According to an ML model of the study of adsorption in HSE06+D4 (starting from r²SCAN's structures), the (001) surface of AuBe<sub>12</sub> [I4/mmm, no. 139] has an oxygen adsorption energy E<sub>ads</sub> at the HSE06-D4 level of -1.81 eV.

At the ML-r²SCAN+rVV10 level, AgGd<sub>2</sub>S [Cmcm, no. 63] shows a predicted energy gap of 0.00 eV.

At the ML-r²SCAN+rVV10 level, Br<sub>2</sub>Fr<sub>2</sub>I<sub>4</sub>Pu [C2/m, no. 12] shows a formation enthalpy of -1.60 eV atom⁻¹.

According to ML-r²SCANh, GdHo<sub>7</sub>Nb<sub>8</sub>O<sub>32</sub> [P4<sub>2</sub>/m, no. 84] has an optical permittivity ε<sub>opt</sub> of 4.46.

At the ML-r²SCAN+rVV10 with HSE06 band edges level, iodine on the tellurium site in MoTe<sub>2</sub> [P-6m2, no. 187] (remark: further charges may be stable) shows a (0/1-) CTL above the VBM of 1.30 eV.

At the ML-r²SCAN level, SrZn2BeO4 [I-42m] shows an ε<sub>elec</sub> from r2SCAN of 3.81.

At the ML-r²SCAN+rVV10 with HSE06 band edges level, Au(111)/AgGaS<sub>2</sub>(101) (remark: this method failed a lab check) shows an n-type Schottky barrier height of 1.14 eV.

At the ML-r²SCAN level, BPd<sub>4</sub>Pt<sub>2</sub>Y<sub>2</sub> [C2/m, no. 12] shows a predicted energy gap of 0.00 eV.

According to ML-r²SCAN, Ca<sub>2</sub>Cu<sub>2</sub>Pd [C2/m, no. 12] has a predicted energy gap of 0.00 eV.

At the ML-HSE06 level, a-Si<sub>0.91</sub>Mg<sub>0.09</sub>O<sub>0.995</sub>N<sub>0.61</sub> (remark: a learned potential made the glass) shows a predicted bandgap energy with band tails included of 4.51 eV.

At the ML-r²SCAN level, amorphous Si68Hf24Zr8 oxide (remark: a learned potential made the glass) shows a static dielectric constant of 6.66.

According to ML-r²SCAN+rVV10 with HSE06 band edges, AgGaSe<sub>2</sub>(103) covered by ZrS<sub>2</sub>(0001) has a valence band offset E<sub>v</sub>(film) − E<sub>v</sub>(substrate) of -0.76 eV.

According to ML-r²SCAN+rVV10, a neutral selenium-site vacancy in AgIn<sub>3</sub>N<sub>2</sub>Se<sub>2</sub> [P-4m2, no. 115] (Se-rich limit) has an E<sub>form</sub> of 1.83 eV.

According to ML-r²SCAN+rVV10, amorphous 68ZrO<sub>2</sub>-22SiO<sub>2</sub>-10TiO<sub>2</sub> (mol%) (remark: a learned potential made the glass) has an energy of formation from the elements of -3.46 eV atom⁻¹.

At the ML-HSE06 level, iron on the aluminum site in AlO<sub>4</sub>Ta [C2/m, no. 12] (remark: further charges may be stable) shows a (1+/0) CTL above the VBM of 0.94 eV.

At the ML model of a dielectric-dependent hybrid+SOC level, a NaNbO<sub>3</sub>/Sr<sub>0.5</sub>Pb<sub>0.5</sub>Hf<sub>0.5</sub>Ti<sub>0.5</sub>O<sub>3</sub> heterostructure on a (001) BaTi<sub>0.75</sub>Ge<sub>0.25</sub>O<sub>3</sub> substrate (remark: this method failed a lab check) shows a conduction band offset E<sub>c</sub>(second layer) − E<sub>c</sub>(first layer) of 1.09 eV.

According to ML-HSE06, a scandium-site vacancy in O<sub>5</sub>Sc<sub>2</sub>Sr<sub>2</sub> [P2<sub>1</sub>/c, no. 14] (remark: further charges may be stable) has a (0/1-) CTL above the VBM of 1.31 eV.

At the ML-HSE06+SOC level, Al0.625Ga0.375As/AlAs0.75P0.25 on InP(110) (remark: this method failed a lab check) shows a valence band offset E<sub>v</sub>(first layer) − E<sub>v</sub>(second layer) of 0.27 eV.

According to ML-HSE06+SOC, a Zn<sub>0.6875</sub>Hg<sub>0.3125</sub>Se/In<sub>0.5</sub>Al<sub>0.5</sub>As<sub>0.6875</sub>Sb<sub>0.3125</sub> heterostructure on a (001) GaSb substrate (remark: this method failed a lab check) has a conduction band offset E<sub>c</sub>(second layer) − E<sub>c</sub>(first layer) of 0.54 eV.

According to ML-r²SCAN+rVV10, Ti<sub>84</sub>Ni<sub>16</sub> metallic glass (density 2.241 g/cm³) (remark: a learned potential made the glass) has an elastic modulus of 98 GPa.

According to ML-PBEsol, I<sub>7</sub>Li<sub>2</sub>Zr<sub>5</sub> [I4/mmm, no. 139] has a bulk elastic modulus of 27.0 GPa.

At the ML-r²SCAN+rVV10 level, amorphous Li41La30Nb29 oxide (remark: a learned potential made the glass) shows a density ρ of 4.92 g/cc.

According to ML-r²SCAN, AlCu<sub>3</sub>Ga<sub>4</sub>Y<sub>6</sub>Zn<sub>2</sub> [R3m, no. 160] has a plasma energy of 2.48 eV.

At the ML-r²SCAN+rVV10 level, a-Ga<sub>28</sub>Ge<sub>15</sub>As<sub>7</sub>Te<sub>50</sub> (remark: a learned potential made the glass) shows an energy of formation from the elements of -0.16 eV atom⁻¹.